Estimates for ideal, clean interfaces

ML-predicted r²SCAN+rVV10 gives hexagonal close-packed Lu(0001) with a cubic Fe(110) overlayer an interfacial work of separation of 4 J/m^2. ML-predicted r²SCAN+rVV10 predicts that monoclinic BiO₂(100) with a rhombohedral perovskite LaCuO₃(011̄2) overlayer (remark: this method failed a lab check: work of separation) has an interfacial work of separation of 0.9 J/m^2. ML-predicted r²SCAN+rVV10 gives cubic SrTl(111) with a body-centered cubic Na(110) overlayer an interfacial work of separation of 0.9 J/m^2. ML-predicted r²SCAN+rVV10 gives TiAl(101) on MoO₂(010) (remark: this method has passed no lab check, and failed one on pairs that react) an interfacial work of separation of 3.6 J/m^2.